ML estimates

Q: What does ML-PBEsol give for Hf2InN in P63/mmc?
A: The resistivity ρ at 300 K is 22 uOhm cm.

Task: estimate the ML-PBEsol + spin-orbit coupling result for Fe4Ni3Ir in I4/mmm.
Answer: resistivity ρ at 300 K 10 uOhm cm

Task: estimate the ML-r2SCAN result for Hf5Ta3N12 in I213.
Answer: resistivity ρ at 300 K 134 uOhm cm

Task: estimate the ML-r2SCAN result for Y6Mg5Ge in Cmmm.
Answer: resistivity ρ at 300 K 78 uOhm cm

Q: What does ML-r2SCAN give for Lu2Ti4Ni3Mo3Rh2 in Pnma?
A: The resistivity ρ at 300 K is 82 uOhm cm.

Q: What does ML-r2SCAN give for Y2Cu in Pnma?
A: The resistivity ρ at 300 K is 104 uOhm cm.

Q: What does ML-r2SCAN give for Y2Ta4CrFeC8 in P-6m2?
A: The resistivity ρ at 300 K is 100 uOhm cm.

Task: estimate the ML-r2SCAN result for Ti2Nb3GePt28 in Cmcm.
Answer: resistivity ρ at 300 K 37 uOhm cm

Q: What does ML-r2SCAN give for YPd2Ga2 in I4/mmm?
A: The resistivity ρ at 300 K is 24 uOhm cm.

Q: What does ML-r2SCAN give for LuSi2Cu2Be in Cmmm?
A: The resistivity ρ at 300 K is 13 uOhm cm.

Q: What does ML-r2SCAN give for MgRh2 in Imma?
A: The resistivity ρ at 300 K is 24 uOhm cm.

Task: estimate the ML-r2SCAN result for Cd3O2Br in P-3m1.
Answer: resistivity ρ at 300 K 46 uOhm cm

Task: estimate the ML-PBEsol result for Ti2RuGe in P63/mmc.
Answer: resistivity ρ at 300 K 70 uOhm cm

Q: What does ML-r2SCAN give for MoMnNi2P4 in Pmm2?
A: The resistivity ρ at 300 K is 45 uOhm cm.

Task: estimate the ML-PBEsol result for Zr8ZnC4 in I4/m.
Answer: resistivity ρ at 300 K 67 uOhm cm

Q: What does ML-PBEsol give for Li2Y2MgScZr3N8 in P3m1?
A: The resistivity ρ at 300 K is 40 uOhm cm.

Task: estimate the ML-r2SCAN result for PdRh3Mn16Al4 in P-43m.
Answer: resistivity ρ at 300 K 120 uOhm cm

Q: What does ML-PBEsol + spin-orbit coupling give for Ca3Pd2P3 in Cmcm?
A: The resistivity ρ at 300 K is 51 uOhm cm.

Task: estimate the ML-r2SCAN result for Al5SiS4 in I4/m.
Answer: resistivity ρ at 300 K 30 uOhm cm

Q: What does ML-r2SCAN give for La2Y2S3 in P63/mmc?
A: The resistivity ρ at 300 K is 68 uOhm cm.

Q: What does ML-r2SCAN give for Er3PtHg4 in Im-3m?
A: The resistivity ρ at 300 K is 38 uOhm cm.

Task: estimate the ML-PBEsol result for Ti4Sn2Ru3W3 in P-62m.
Answer: resistivity ρ at 300 K 47 uOhm cm

Q: What does ML-r2SCAN give for BaIrAl5 in P4/mmm?
A: The resistivity ρ at 300 K is 22 uOhm cm.

Task: estimate the ML-PBEsol result for PrNi12B6 in Cmc21.
Answer: resistivity ρ at 300 K 42 uOhm cm